Machine-learning estimates, not calculations

With ML-predicted r²SCAN+rVV10, we obtain for cubic ScPt (111)/cubic SrPd2 (100) an interface separation energy of 2.5 J/m².

Calculations on cubic PrN (100)/orthorhombic ZnSiN2 (010) with ML-predicted r²SCAN+rVV10 yield an interface separation energy of 2.5 J/m².

Calculations on hcp Er (0001)/cubic Yb (110) with ML-predicted r²SCAN+rVV10 yield an interface separation energy of 1.9 J/m².

Calculations on cubic TbHg (110)/orthorhombic RbO (001) with ML-predicted r²SCAN+rVV10 (remark: this method failed a lab check: work of separation) yield an interface separation energy of 0.4 J/m².

With ML-predicted r²SCAN+rVV10, we obtain for tetragonal TiSb2 (101)/cubic YSe (100) an interface separation energy of 1.2 J/m².

Calculations on Im-3m Na(100) on Fm-3m ScAs(100) with ML-predicted r²SCAN+rVV10 yield an interface separation energy of 0.7 J/m².

With ML-predicted r²SCAN+rVV10, we obtain for Fm-3m Cu(110) on P3121 GeO2(01-11) (remark: this method failed a lab check: work of separation) an interface separation energy of 2.2 J/m².

With ML-predicted r²SCAN+rVV10, we obtain for hexagonal LaCu2 (0001)/L12-ordered CuAu3 (111) an interface separation energy of 2.6 J/m².